Predictions of a model fitted to DFT for materials that may not exist:

monoclinic CsP3AuN17 in C2/c
functional: ML-r2SCAN+rVV10
E_form: 0.11 eV per atom

tetragonal strontium hydride chloride (001)/La2C2O7(001) (P43212) interface
functional: ML-r2SCAN+rVV10 with HSE06 band edges
valence band discontinuity ΔEv (positive if higher in the film): 0.98 eV

Hf2NbSbC4O14 in P-1
functional: ML-r2SCAN+rVV10
K0: 59 GPa

triclinic V5CoO12 in P1
functional: ML-r2SCAN+U
E_form: -2.22 eV per atom